Task: estimate the ML-r2SCAN shifted to the HSE06 gap result for tetragonal Na8Zn3Ni9O16 (sodium zinc nickel oxide) (space group P-4, no. 81).
Answer: refractive-index anisotropy at 589 nm 0.057